Output of a DFT surrogate for possibly hypothetical materials (not calculations).

Calculations on CaMn(SO4)2 [C2/m] with ML-r2SCAN+U and HSE06 yield a refractive index of 1.592. With ML-HSE06, on the structure from r2SCAN+U, of the electrons alone, at long wavelengths, we obtain for CaPu(CO3)2 [R-3] a refractive index of 1.75. Calculations on CaIn2GeN4 [I-42m] with ML-r²SCAN yield a refractive index of 2.50. With ML-HSE06, we obtain for cesium sodium vanadium iodide (Cs₂NaVI₆) [C2/m] a refractive index of 1.96. Calculations on Sb₃O₆N [Cm] with ML-HSE06 yield a refractive index of 2.07. With ML-HSE06, we obtain for Sr5V3O12F [P63/m] a refractive index of 1.75. Calculations on strontium hafnium oxide (Sr₆HfO₈) [Fm3̄m] with ML-r²SCAN yield a refractive index of 1.83. Calculations on Sr4Al3Zn2Sb3O18 [I4/mcm] with ML-r²SCAN yield a refractive index of 1.85. Calculations on neodymium tantalum oxide (NdTaO₃) [Pnma] with ML-r2SCAN+U and HSE06 yield a refractive index of 2.54. Calculations on YSc₃C₂S₂ [Cmc2₁] with ML-r²SCAN yield a refractive index of 3.42. With ML-r2SCAN+rVV10 and HSE06, we obtain for NaB2S2O6F6 [P-1] a refractive index of 1.402. Calculations on yttrium nickel manganese oxide (Y₂NiMnO₆) [P2₁/c] with ML-HSE06 yield a refractive index of 2.30.